Estimates, from a fitted model

# ML-estimated bulk modulus [gigapascals]; ML-estimated highest phonon frequency [meV]; ML-estimated Debye temperature [K]; ML-estimated thermal conductivity [W/mK]
Rb2CrI5 | 11.4 27.1 109 0.53
KErN4O12 | 25.5 189 261 1.46
Nd4Ga6Fe3Se18 | 48.5 34.5 221 0.96
Ca2Mg(OH)6 | 39.5 495 480 7.1
K4Zr6SBrN4 | 81 70.5 343 7.0
CeAu3B | 112 56.0 180 15.9
SrH2SeO5 | 48.9 263 345 1.40
KBi0.4Te1.6O6 | 75 98.3 332 2.06
PdZn2 | 119 26.6 291 83
Ca4Rh3O10 | 160 80.2 456 3.45
CdZn(GeO3)2 | 123 102 411 4.46
CsB | 11.4 91.4 133 4.23
Er0.97Nd0.03Si1.67 | 96 48.8 382 13.2
Na3Pd3RhF12 | 48.6 72.2 294 1.57
BaAl2V4O14 | 65 125 445 2.90
BiGeNaO4 | 50.1 101 311 1.55
FeMg0.05Te | 30.8 32.9 187 3.10
Eu2ZnAs2 | 52 25.7 248 1.34
Se3Ga | 23.4 37.1 195 1.57
Te0.54Sb6.46Mo3 | 113 32.5 285 3.93
YTl2 | 58 17.0 170 15.7
Sc0.25In1.75O3 | 178 83.1 439 6.3
cesium tetragermanate (Cs2Ge4O9) | 73 117 364 2.62
ErTeClS4 | 25.4 53.2 195 1.21
Tl2Cu12S7 | 62 40.9 214 0.54
SrBi3IO4 | 50 68.3 198 1.03
NaAs3Pb2O12 | 60 114 312 3.16
Ga2Se4O11 | 33.5 112 298 2.89
NaFe4Sb11.28As0.72 | 89 32.5 291 1.70
Pt3P2S8 | 19.3 82.8 177 4.01
Ca2Cu2NiS2O2 | 77 73.5 300 2.36
MnAlTe2 | 32.1 41.8 193 4.23